Estimates, from a fitted model

Columns: ML-estimated band gap [electron volts]; ML-estimated bulk modulus B [GPa]; ML-estimated volume per atom [Å³]
In0.1Y0.9AsO4 | 5.35 137 13.09
Mn3FeTe3Se | 1.31 36.2 25.4
cubic KGa5Se8 (Fd-3m) | 2.39 30.0 26.1
La3Nd4H3O12 | 4.82 107 13.61
SiBiCuS3 | 1.28 49.1 21.5
Tl9SbS6 | 1.21 20.7 27.8
CeBr2.25Cl0.75 | 3.86 30.5 30.0
W2As2O9 | 3.11 42.1 13.80
Cu2Ga0.06Ge0.94Se3 | 1.10 47.7 21.7
K0.06Na4.94Ga3F14 | 8.44 43.0 12.49
GaP0.49Sb0.51 | 1.45 73 24.0
Sm6Mg2Sc3Sb7O30 | 4.20 155 12.62
Cu1.881Ag0.209Zn1.06Ge0.95Se4 | 1.35 65 21.9
NaZn4AsO7 | 3.45 93 12.37
SnI1.7Cl0.3 | 2.54 18.6 36.2
BaCuSb | 0.81 49.1 28.8
cubic InP0.08As0.92 (F-43m) | 0.45 60 27.6
K2Cd0.8Hg1.2Te3 | 1.68 19.0 35.3
Si0.25Ge0.75O2 | 5.74 55 12.71
tetragonal Ag2SrSnS4 (I-42m) | 1.59 41.4 23.6
Mg0.03Cd0.97SnAs2 | 0.30 57 27.8
Ga0.75In0.25AgS2 | 2.44 61 22.0
Sb2O2.61Se0.39 | 2.45 29.3 17.87
La2Cl0.25Br0.75CN3 | 3.23 72 18.61
Hg0.96Zn0.04Te | 0.13 43.3 33.4
Hg3AsS3.2O0.8Br | 2.37 32.9 23.6
InV4Se8 | 0.18 79 20.5
Y3In0.9Er0.1S6 | 2.27 75 23.1
KIn0.96Ga0.04Se2 | 2.55 23.3 29.5
NdF0.03Cl0.97O | 4.71 89 18.16
Rb6Ni3AgF13 | 4.41 45.9 16.52
InSb0.96As0.04 | 0.17 47.1 33.9